# ML estimates for known or invented materials (not simulated directly)

TiN(001) on LaOBr(001) (matlockite structure) by ML-r²SCAN+rVV10 with HSE06 band edges => electron barrier 0.48 eV
Fe3Co3Te2O12 (space group I213) by ML-r²SCAN+U => shear modulus 52 GPa
Hf4Zn5Pt5Rh2 (space group P3m1) by ML-DFT-r2SCAN => predicted band gap 0.00 eV
MnPt7S16 (space group P1) by ML-DFT-HSE06 => predicted band gap 0.88 eV